These calculated values have been blurred a little, so none is exact

approximate HSE06 predicts that a vanadium-for-Si substitution complexed with a B-for-Si substitution in 4H-silicon carbide has a binding energy (B_Si⁻ + vanadium_Si⁻ → (B_Si–vanadium_Si)²⁻, positive = bound) of -0.64 eV.